Output of a DFT surrogate for known or invented materials (not first-principles results):

With ML-r²SCAN, we obtain for the (10-12) surface plane of HfMgN3Sc (No. 151) a VBM depth below vacuum of 4.0 eV.
Calculations on the (20-1) surface of KCdB3O6 (C2/c) with ML-r²SCAN yield a VBM depth below vacuum of 5.8 eV.
Calculations on the (101) surface plane of Cu3O9S2 (No. 62) with ML-r²SCAN yield a VBM depth below vacuum of 7.2 eV.
Calculations on the (10-11) surface plane of B6Be4O12S (No. 186) with ML-r²SCAN yield a VBM depth below vacuum of 6.8 eV.
With ML-r2SCAN+rVV10, we obtain for the (100) surface plane of C2S2Sn3 (No. 198) a VBM depth below vacuum of 5.5 eV.
Calculations on the (112) surface plane of Cr4Cu3O9 (No. 15) with ML-r²SCAN yield a VBM depth below vacuum of 5.2 eV.
With ML-r2SCAN+rVV10, we obtain for the (110) surface plane of CsRb3Te4 (No. 124) a VBM depth below vacuum of 3.2 eV.
With ML-r2SCAN+rVV10, we obtain for the (212) surface of KLiSnTeS2 (Pnma) a VBM depth below vacuum of 5.1 eV.
With ML-r²SCAN, we obtain for the (010) surface of CdZn2O3 (Cc) a VBM depth below vacuum of 5.8 eV.
With ML-r2SCAN+D4, we obtain for the (001) surface of Sm4O4Se3 (Amm2) (remark: 4f levels left out) a VBM depth below vacuum of 5.6 eV.
With ML-r2SCAN+rVV10, we obtain for the (101) surface plane of Li2S3Sn (No. 36) a VBM depth below vacuum of 6.3 eV.
Calculations on the (0001) surface plane of RhS2Tl (No. 166) with ML-r²SCAN yield a VBM depth below vacuum of 3.7 eV.